Rough figures, taken from calculations and perturbed at random

Formula, System, Functional, Result
low quartz (SiO2), nearest-neighbour configuration of the Zr_Si substitutional defect and Sn at a site normally held by Si, approximate HSE06, pair binding energy at total charge 0 -0.19 eV
zinc-blende SiC, vacant C site beside a vacancy on the C site, approximate HSE06, binding energy (positive if they attract) (v_C(+1) + v_C(+1) → v_C–v_C(+2)) 0.85 eV
monoclinic HfO2, Ag_int in the +1 charge state, approximate HSE06, migration barrier (in all three dimensions) 2.58 eV
germanium, Si on Ge's site next to a vacancy of Ge, approximate HSE06, fixed-charge binding energy (q = -3) -0.57 eV